## non-crystalline AlLaBaOx (Al:La:Ba = 65:22:13)
ML-r²SCAN with HSE06's shift results
remark: a learned potential made the glass; this method failed a lab check
estimated E_g (Tauc): 5.8 eV

## monoclinic Cu3 La2 Rb1 S5 (Pc)
ML-HSE06 results
estimated energy band gap: 2.4 eV

## CsLa2AgSe4 (Cmcm)
ML-r²SCAN+rVV10 results
hole eff. mass: 1.1 m0

## non-crystalline aluminum zirconium hafnium oxide (Zr/(Al+Zr+Hf) = 0.15, Hf/(Al+Zr+Hf) = 0.08)
ML-r²SCAN+rVV10 results
remark: a learned potential made the glass
tensile modulus: 156 GPa

## trigonal Pr₂O₃(0001)/tetragonal Ba₂OTe(001) heterostructure
ML-r²SCAN+rVV10 with HSE06 band edges results
remark: 4f levels left out
valence band discontinuity ΔE_v (positive if higher in Pr₂O₃): -1.8 eV

## Pt host with W solute at T = 600 K
ML-r2SCAN results
grain boundary segregation free energy: 0.0 eV

## orthorhombic Mg5 Pd2 Sn1 (Immm)
ML-r2SCAN results
plasma energy ħω_p: 5.4 eV

## amorphous C97Al3 oxide
ML-r²SCAN+rVV10 results
remark: a learned potential made the glass
ρ: 2.8 g/cc